Rough figures, taken from calculations and perturbed at random

With approximate HSE06, we obtain for H migration by the interstitial mechanism in Ga2O3 in C2/m (β-phase, charge +1) a rate-limiting migration barrier (along [0 1 0]) of 0.2 eV. With approximate r2SCAN, we obtain for Mo in interstitial configuration carrying total charge +3 in SnO2 (rutile, unpaired electrons: 3) (remark: At the lowest form or the saddle a carrier is only weakly bound, and spreads over much of the supercell; If the spin changes on the way, to 1 unpaired electrons, the barrier in r2SCAN could be as low as 1.38 eV; If the spin changes on the way, to 1 unpaired electrons, the barrier in HSE06 could be as low as 1.51 eV) a migration barrier (along [1 0 0]) of 1.72 eV. Calculations on Si_i(0) in Al2O3 (θ-phase) with approximate r2SCAN yield a diffusion barrier (along [0 1 0]) of 0.43 eV. Calculations on S migration by the interstitial mechanism in SiC in P63mc (4H, charge +2, unpaired electrons: 2) with approximate r2SCAN (remark: The search reached its limit of time before it had tried every likely hop, so a lower path is likelier than usual; In r2SCAN, with 0 unpaired electrons, a form that isn't compact lies up to 1.0 eV below the one that the barrier counts from; In r2SCAN, in the spin of this record, a form with the displaced host atom further from the guest, or the host further rearranged, lies up to 0.4 eV below the lowest compact form; If the spin changes on the way, to 0 unpaired electrons, the barrier in r2SCAN could be as low as 2.37 eV; If the spin changes on the way, to 0 unpaired electrons, the barrier in HSE06 could be as low as 2.30 eV) yield a migration barrier (within the (0 0 1) plane) of 2.48 eV. With approximate HSE06, we obtain for Sb interstitial [+1] in SiGe, ordered as zinc blende (the real alloy is random) (remark: In r2SCAN a form with the displaced host atom further from the guest, or the host further rearranged, lies up to 0.2 eV below the lowest compact form; In r2SCAN the search met a form with two or more host atoms on other elements' sites, 1.3 eV under the path's top) a diffusion barrier (in all three dimensions) of 1.3 eV. With approximate HSE06, we obtain for Hf interstitial carrying total charge +2 in α-quartz SiO2 (remark: The lowest form's or the saddle's largest moves, in the smaller cell and then in HSE06, add up to over 0.8 Å, so HSE06's value is less sure; At the highest saddle the closed shell isn't the lowest electronic state) a hopping barrier for long-range diffusion (along [0 0 1]) of 1.44 eV. With approximate r2SCAN, we obtain for F atom at an interstitial site in TiC in Fm-3m (rock-salt) a rate-limiting migration barrier (in all three dimensions) of 4.74 eV. With approximate r2SCAN, we obtain for W substituting Ta and migrating via a Ta vacancy in WC-type TaN a migration energy (along [0 0 1]) of 4.17 eV. Calculations on interstitial As atoms [+1] in zinc-blende ZnS with approximate HSE06 yield a migration barrier (in all three dimensions) of 0.75 eV. With approximate HSE06, we obtain for Sc_Ge with a neighbouring V_Ge in charge state -5 in rutile GeO2 (remark: The guest and the vacancy have formal charges of one sign, so they may repel, and be kept together only by the definition) a migration barrier (along [0 0 1]) of 3.31 eV. With approximate HSE06, we obtain for interstitial W diffusion in In2O3 in Ia-3 (bixbyite, charge +6) (remark: r2SCAN's barrier changed by -1.14 eV from the smaller supercell to the larger, so it may not be converged in the cell's size; In r2SCAN a form with the displaced host atom further from the guest, or the host further rearranged, lies up to 1.2 eV below the lowest compact form) an energy barrier for diffusion (excluding formation) (in all three dimensions) of 1.95 eV. With approximate r2SCAN, we obtain for Na in interstitial configuration with charge +1 in CaF2 (fluorite-type) a long-range migration barrier (in all three dimensions) of 2.93 eV. With approximate r2SCAN, we obtain for W_i(+3) in GaN (wurtzite, unpaired electrons: 1) a diffusion barrier (within the (0 0 1) plane) of 1.37 eV. With approximate r2SCAN, we obtain for Ti migration by the interstitial mechanism in WSe2 in P63/mmc (bulk 2H, charge +2, unpaired electrons: 2) (remark: r2SCAN's barrier changed by -0.13 eV from the smaller supercell to the larger, so it may not be converged in the cell's size) a migration barrier (within the (0 0 1) plane) of 1.06 eV. Calculations on the interstitial N atom in hcp Co with approximate r2SCAN yield a hopping barrier for long-range diffusion (within the (0 0 1) plane) of 1.25 eV. With approximate r2SCAN, we obtain for interstitial Mn, q = +2 in rhombohedral LaAlO3 (unpaired electrons: 3) a diffusion barrier (in all three dimensions) of 2.6 eV. Calculations on Ar interstitial with charge 0 in Hf0.5Zr0.5O2 in hafnia's polar orthorhombic form, with Hf and Zr in alternate (001) planes with approximate HSE06 (remark: r2SCAN's barrier changed by -0.35 eV from the smaller supercell to the larger, so it may not be converged in the cell's size) yield an energy barrier for diffusion (excluding formation) (along [0 0 1]) of 1.28 eV. Calculations on Pt migration by the interstitial mechanism in ZrSiO4 in I41/amd (zircon-type, charge +2) with approximate r2SCAN yield a rate-limiting migration barrier (along [0 0 1]) of 0.98 eV. With approximate r2SCAN, we obtain for interstitial As atoms with charge -1 in ZnTe in F-43m (zinc-blende) a hopping barrier for long-range diffusion (in all three dimensions) of 0.14 eV. With approximate HSE06, we obtain for migration of interstitial H in AlAs in F-43m (zinc-blende, charge -1) an energy barrier for diffusion (excluding formation) (in all three dimensions) of 1.71 eV. With approximate r2SCAN, we obtain for interstitial Cu [+2] in monoclinic ZrO2 (unpaired electrons: 1) a kinetic barrier to long-range diffusion (in all three dimensions) of 3.15 eV. With approximate r2SCAN, we obtain for interstitially diffusing O with charge 0 in zinc-blende CdTe a rate-limiting migration barrier (in all three dimensions) of 0.85 eV. Calculations on Sb in interstitial configuration in the +3 charge state in SrTiO3 in I4/mcm (tetragonal) with approximate r2SCAN (remark: At the highest saddle the closed shell isn't the lowest electronic state) yield an activation energy for migration (in all three dimensions) of 2 eV. Calculations on the 0 state of Pd in interstitial configuration in BN in F-43m (zinc-blende) with approximate r2SCAN yield a migration energy (in all three dimensions) of 2.54 eV.